Estimated by a model fitted to DFT

palladium monosilicide (011) [Pnma]/HfRu (110) [Pm-3m] interface by estimated r2SCAN+rVV10 → work of interfacial separation 3.73 J/m^2
SRO (010) [Pnma]/La2TiO5 (100) [Pnma] interface by estimated r2SCAN+rVV10 (remark: this method failed a lab check: work of separation) → work of interfacial separation 2.17 J/m^2
ruthenium (0001) [P6_3/mmc]/niobium diselenide (0001) [P6_3/mmc] interface by estimated r2SCAN+rVV10 → work of interfacial separation 1.9 J/m^2
Fd-3m HfW2(100) on Pnma PdSi(011) by estimated r2SCAN+rVV10 → work of interfacial separation 4.38 J/m^2
Cmcm Nb2B3(111) on Pm-3m MgPd(111) by estimated r2SCAN+rVV10 → work of interfacial separation 2.89 J/m^2
NaTmS2 (0001) [R-3m]/magnesium selenide (100) [Fm-3m] interface by estimated r2SCAN+rVV10 → work of interfacial separation 0.33 J/m^2
P63/mmc V2AlC(0001) on Fm-3m K2PtCl6(111) by estimated r2SCAN+rVV10 (remark: this method failed a lab check: work of separation) → work of interfacial separation 1.94 J/m^2
barium orthovanadate (0001) [R-3m]/cobalt chromite (111) [Fd-3m] interface by estimated r2SCAN+rVV10 → work of interfacial separation 1.1 J/m^2
BaNb4O6 (001) [P4/mmm]/potassium aurate (010) [Pmmm] interface by estimated r2SCAN+rVV10 (remark: this method failed a lab check: work of separation) → work of interfacial separation 0.62 J/m^2
ditungsten carbide (111) [Pbcn]/niobium arsenide (101) [I4_1md] interface by estimated r2SCAN+rVV10 → work of interfacial separation 3.63 J/m^2
Ir3Ge7 (110) [Im-3m]/TbMg (110) [Pm-3m] interface by estimated r2SCAN+rVV10 → work of interfacial separation 2.61 J/m^2
YNi2 (110) [Fd-3m]/cesium hexachlorostannate (110) [Fm-3m] interface by estimated r2SCAN+rVV10 (remark: this method failed a lab check: work of separation) → work of interfacial separation 1.55 J/m^2
Fe(110) on Nb2O5(110) (B-type pentoxide structure) by estimated r2SCAN+rVV10 (remark: this method failed a lab check: a work of adhesion's change between two substrates) → work of separation (WoS) 1.6 J/m^2
C2/m Pt3Si(11-1) on Fm-3m YP(100) by estimated r2SCAN+rVV10 → work of interfacial separation 2.17 J/m^2
rhodium (111) bonded to rock salt-structured niobium nitride (001) by estimated r2SCAN+rVV10 (remark: this method has passed no lab check, and failed one on pairs that react) → work of separation (WoS) 3.73 J/m^2
sodium (110) [Im-3m]/palladium diarsenide (100) [Pa-3] interface by estimated r2SCAN+rVV10 → work of interfacial separation 1.49 J/m^2
NdMg2 (111) [Fd-3m]/indium arsenide (110) [F-43m] interface by estimated r2SCAN+rVV10 (remark: this method failed a lab check: work of separation) → work of interfacial separation 1.86 J/m^2
CaMg2Bi2 (0001) [P-3m1]/RbSmS2 (0001) [R-3m] interface by estimated r2SCAN+rVV10 → work of interfacial separation 0.22 J/m^2
ruthenium aluminide (110) bonded to TaN-ended ε-Fe2N-structured ditantalum nitride (−12−11) by estimated r2SCAN+rVV10 (remark: this method has passed no lab check, and failed one on pairs that react) → work of separation (WoS) 4.39 J/m^2
Cu6Sn5 (001) [C2/c]/palladium ditelluride (0001) [P-3m1] interface by estimated r2SCAN+rVV10 → work of interfacial separation 1.07 J/m^2
hafnium monosilicide (210) [Pnma]/scandium monosulfide (100) [Fm-3m] interface by estimated r2SCAN+rVV10 → work of interfacial separation 1.7 J/m^2
erbium (0001) [P6_3/mmc]/RbLaO2 (0001) [R-3m] interface by estimated r2SCAN+rVV10 (remark: this method failed a lab check: work of separation) → work of interfacial separation 0.26 J/m^2
lanthanum tristannide (111) [Pm-3m]/Pt2B (0001) [P6_3/mmc] interface by estimated r2SCAN+rVV10 → work of interfacial separation 2.97 J/m^2
LaCu2 (0001) [P6/mmm]/thorium tetrachloride (100) [I4_1/amd] interface by estimated r2SCAN+rVV10 (remark: this method failed a lab check: work of separation) → work of interfacial separation 0.67 J/m^2
molybdenum mononitride (11-20) [P6_3mc]/Hf3Al3C5 (0001) [P6_3/mmc] interface by estimated r2SCAN+rVV10 → work of interfacial separation 3.52 J/m^2
digallium pentatelluride (100) [I4/m]/lanthanum niobate (22-1) [C2/c] interface by estimated r2SCAN+rVV10 → work of interfacial separation 0.53 J/m^2
rhodium monotelluride (10-11) [P6_3/mmc]/Bi3Se4 (0001) [R-3m] interface by estimated r2SCAN+rVV10 → work of interfacial separation 1.3 J/m^2
Zr3Si (100) [P4_2/n]/barium peroxide (001) [I4/mmm] interface by estimated r2SCAN+rVV10 (remark: this method failed a lab check: work of separation) → work of interfacial separation 6.79 J/m^2
molybdenum disilicide (110) [I4/mmm]/indium monoselenide (0001) [P-6m2] interface by estimated r2SCAN+rVV10 (remark: this method failed a lab check: work of separation) → work of interfacial separation 0.62 J/m^2
Ni3Ge (111) [Pm-3m]/silver (100) [Fm-3m] interface by estimated r2SCAN+rVV10 → work of interfacial separation 2.5 J/m^2
P4/mmm TiAl(101) on Pm-3m NbIr3(100) by estimated r2SCAN+rVV10 → work of interfacial separation 5.59 J/m^2
indium borate (10-11) [R-3c]/beryllium fluoride (10-10) [P3_121] interface by estimated r2SCAN+rVV10 → work of interfacial separation 1.49 J/m^2